Neural-network predictions for known or invented materials (not simulated directly).

ML-DFT (r2SCAN) run on (001) Zr4SiAs surface [P4/mcc] finished: WF = 4.17 eV
ML-DFT (r2SCAN) run on (11-22) Sr2Pr3Ge3 surface [P6_3/mcm] finished: WF = 2.93 eV
ML-DFT (r2SCAN) run on (102) AuGeSb2 surface [I-42d] finished: WF = 4.63 eV
ML-DFT (r2SCAN) run on (012) Y2P surface [Pnma] finished: WF = 3.15 eV